Sr0.92Ni4Sb8.55Sn3.45 — ML-estimated bulk modulus B: 78 GPa
HgS0.16Se0.84 — ML-estimated bulk modulus B: 54 GPa